Values estimated by a neural network (not first-principles results).

Formula	Symmetry	System	Method	Remark	Result
ScBO3	R-3c	Mg_Sc center, in the growth that favours it most	ML-r²SCAN with HSE06 band edges	further charges may be stable	formation energy with Fermi level in mid gap -0.26 eV
IrMg/a-Al2O3 interface	-	-	ML-r²SCAN	a learned potential made the glass	unrelaxed work of separation 2.08 J/m²
BL Mn2Cr2S5	-	-	ML-r²SCAN+rVV10	this method failed a lab check	work of separation 0.377 J/m²
a-BTiOx (B:Ti = 69:31)	-	-	ML-r²SCAN	a learned potential made the glass	static dielectric constant 7.8
PdZr/a-Al2O3 interface, with 2 interfacial O atoms per nm²	-	-	ML-r²SCAN	a learned potential made the glass; this method failed a lab check	effective work function 3.88 eV
lanthanum in aluminum at 900 K	-	-	ML-r²SCAN	-	free energy of segregation to grain boundaries -1.78 eV
Mg2O5S	C2/m	-	ML-r²SCAN	without LO-TO splitting	highest zone-center phonon frequency 1240 cm⁻¹
a-Ga–Ge–Sb–Te (33 at.% Ga, 11 at.% Ge, 5 at.% Sb and 51 at.% Te)	-	-	ML-HSE	a learned potential made the glass	estimated gap without tail states 1.62 eV
Pm-3n V3Sn (110)/Fm-3m Li3Sb (100) junction	-	-	ML-r²SCAN+rVV10	this method failed a lab check	work of separation 2.24 J/m²
Mo2FeN3(10-12) surface	P63/mmc	-	ML-r²SCAN	-	work function 4.29 eV
Cs4KBBiAs2	P21/m	temperature: 300	ML-r²SCAN	-	mean lattice thermal conductivity with one isotope of each element at 300 K by the Boltzmann equation in r2SCAN 0.295 W/(m K)
Mn	P4132	dilute Sn solute	ML-r²SCAN	-	heat of solution from its element -0.06 eV